Estimated by a model fitted to DFT

We ran ML-estimated r²SCAN+rVV10 on Fm-3m Au(111)/Cmcm BaPd(010) and found that its work of separation is 1.65 J/m².

We ran ML-estimated r²SCAN+rVV10 on F-43m AlSb(111)A/R-3m TlSbTe2(0001) and found that its work of separation is 0.58 J/m².

When Fd-3m MgAl2O4(111)/Fd-3m Mg2GeO4(111) is calculated with ML-estimated r²SCAN+rVV10, the work of separation is 4.59 J/m².

When I4/mcm Zr2Si(001) on F-43m CdTe(100) is calculated with ML-estimated r²SCAN+rVV10 (remark: this method failed a lab check: work of separation), the work of separation is 2.34 J/m².